amorphous Zr0.81Y0.19O0.953N0.635 was studied in ML-r2SCAN meta-GGA (remark: a learned potential made the glass), where its static dielectric constant equals 27.

Within ML-r2SCAN meta-GGA, amorphous (ZrO2)0.589(GeO2)0.263(Y2O3)0.053(ZnO)0.095 (remark: a learned potential made the glass) is found to have a static dielectric constant of 18.

Within ML-r2SCAN meta-GGA, amorphous Al0.64La0.19Y0.13Hf0.04O0.301N0.813 (remark: a learned potential made the glass) is found to have a static dielectric constant of 16.

Within ML-r2SCAN meta-GGA, amorphous Si38As29Te33 (at.%) (remark: a learned potential made the glass) is found to have a static dielectric constant of 13.

amorphous Zr0.84Lu0.16O1.62N0.2 was studied in ML-r2SCAN meta-GGA (remark: a learned potential made the glass), where its static dielectric constant equals 24.

Within ML-r2SCAN meta-GGA, amorphous (SnO2)0.448(TiO2)0.402(Al2O3)0.149 (remark: a learned potential made the glass) is found to have a static dielectric constant of 16.

Within ML-r2SCAN meta-GGA, amorphous Ge16Sb20Te64 (at.%) (remark: a learned potential made the glass) is found to have a static dielectric constant of 39.

amorphous Sb26In20Te54 was studied in ML-r2SCAN meta-GGA (remark: a learned potential made the glass), where its static dielectric constant equals 36.

Within ML-r2SCAN meta-GGA, amorphous silicon tantalum oxynitride (Ta/(Si+Ta) = 0.14, N/(N+O) = 0.09) (remark: a learned potential made the glass) is found to have a static dielectric constant of 5.3.

Within ML-r2SCAN meta-GGA, amorphous (B2O3)0.389(SiO2)0.306(TiO2)0.208(ZrO2)0.097 (remark: a learned potential made the glass) is found to have a static dielectric constant of 5.7.

Within ML-r2SCAN meta-GGA, amorphous Si84B11Al5 oxide (remark: a learned potential made the glass) is found to have a static dielectric constant of 3.8.

Within ML-r2SCAN meta-GGA, amorphous In49Te31Se20 (at.%) (remark: a learned potential made the glass) is found to have a static dielectric constant of 22.

amorphous W76Ga12Ta12 at 2.611 g/cm³ was studied in ML-r2SCAN meta-GGA (remark: a learned potential made the glass), where its static dielectric constant equals 18.

Within ML-r2SCAN meta-GGA, amorphous (La2O3)0.372(HfO2)0.54(Nb2O5)0.088 (remark: a learned potential made the glass) is found to have a static dielectric constant of 23.

Within ML-r2SCAN meta-GGA, amorphous (SiO2)0.696(GeO2)0.217(B2O3)0.087 (remark: a learned potential made the glass) is found to have a static dielectric constant of 4.1.

amorphous Si70B30 oxynitride with 77% N was studied in ML-r2SCAN meta-GGA (remark: a learned potential made the glass), where its static dielectric constant equals 6.9.